# Output of a DFT surrogate for possibly hypothetical materials (not simulated directly)

## GaAsP (37.5% P)/GaAsSb (12.5% Sb) heterojunction, strained to GaAs (001)
ML-HSE06 with spin–orbit coupling results
remark: this method failed a lab check
valence band offset ΔE$_v$ (positive if lower in GaAs$_{0.875}$Sb$_{0.125}$): -0.33 eV

## a-PO$_{1.28}$N$_{0.82}$
ML-r²SCAN+rVV10 results
remark: a learned potential made the glass
formation energy: -1.67 eV per atom

## NaSn$_3$P$_4$ in #166
ML-r²SCAN results
bulk modulus B: 46.2 GPa

## Be$_{24}$C$_9$N$_4$ in #139, native carbon interstitial ($\mathrm{C_{i}}$)
ML-DD-RSH-CAM results
remark: further charges may be stable
charge-state transition level (+/0) referenced to the VBM: 1.00 eV

## Ag$_5$Mn$_3$F$_{14}$ in #66
ML-HSE06 results
clamped-ion dielectric permittivity ε(∞): 2.84

## AsPSe$_3$ in #46, native arsenic interstitial ($\mathrm{As_{i}}$), in the growth limit that most favours this defect
ML-r²SCAN+rVV10 with HSE06 band edges results
remark: further charges may be stable
formation energy with the Fermi level at midgap: 1.53 eV

## Ibam SiSe2(010) on P-3m1 SrMg2As2(0001)
ML-r²SCAN+rVV10 with HSE06 band edges results
valence band offset ΔE$_v$ (positive if lower in SrMg$_2$As$_2$): -2.30 eV

## HfPd3 on GaN(10-10)
ML-r²SCAN with HSE06 band edges results
remark: this method failed a lab check
n-type Schottky barrier: 0.94 eV

## amorphous Al$_2$O$_3$/La$_2$O$_3$-doped SiO$_2$ (8.8 mol% Al$_2$O$_3$ and 8.2 mol% La$_2$O$_3$)
an ML model of a learned potential results
specific mass: 2.86 g/cm3

## Pt$_3$Zn$_2$Ni in #47, (001)-oriented surface
ML-r²SCAN+rVV10 results
vacuum work function: 4.70 eV

## SiGe (001)/GdB$_6$ interface
ML-r²SCAN with HSE06 band edges results
remark: this method failed a lab check; 4f levels left out
n-type Schottky barrier: 0.53 eV

## Sr2LaCoO5 in P4/nmm
ML-r²SCAN+U and HSE06 results
clamped-ion dielectric permittivity ε(∞): 4.30

## WSSe monolayer (Se side down) on an Au (100) electrode
ML-r²SCAN+rVV10 results
unrelaxed work of separation W$_{sep}$: 0.67 J m-2

## monolayer Bi2Se3 on AuAl2(111)
ML-r²SCAN+rVV10 results
unrelaxed work of separation W$_{sep}$: 0.94 J m-2

## InAsP (12.5% P)/AlAsSb (87.5% Sb) heterojunction, strained to InP (001)
ML-HSE06 with spin–orbit coupling results
remark: this method failed a lab check
conduction band offset ΔE$_c$ (positive if lower in InAs$_{0.875}$P$_{0.125}$): 1.01 eV

## AcPu$_2$InCu$_2$O$_{12}$ in #2
ML-r²SCAN results
static dielectric constant ε$_0$: 15.5

## KIrSe$_2$ in #164, (01$\bar{1}$3)-oriented surface
ML-r²SCAN+rVV10 results
ionisation energy: 3.62 eV

## ZnV$_3$(P$_2$O$_7$)$_2$ in #14, (010)-oriented surface, from the bulk band edges
ML-r²SCAN results
ionisation energy: 3.96 eV

## Ta (110)–In$_2$O$_3$ (01$\bar{1}$2) (corundum type) interface
ML-r²SCAN+rVV10 with HSE06 band edges results
n-type Schottky barrier: -0.66 eV

## Sc$_3$B$_3$N in #164, (10$\bar{1}$2)-oriented surface
ML-r²SCAN results
vacuum work function: 3.24 eV

## NaYS$_2$ (10$\bar{1}$4) with a FeSe$_2$ (101) overlayer
ML-r²SCAN+rVV10 results
remark: this method failed a lab check
work of separation per unit area: 0.51 J m-2

## Rb2BaP2O6 in C2/m
ML-r²SCAN results
static dielectric constant ε$_0$: 8.5

## crystalline Ru$_3$Zr/amorphous Al$_2$O$_3$ interface
ML-r²SCAN results
remark: a learned potential made the glass
unrelaxed work of separation: 3.02 J m-2

## amorphous TiO$_2$/Y$_2$O$_3$-doped HfO$_2$ (14.5 mol% TiO$_2$ and 3.6 mol% Y$_2$O$_3$)
ML-r²SCAN with HSE06's shift results
remark: a learned potential made the glass; this method failed a lab check
estimated E$_g$ (Tauc): 4.38 eV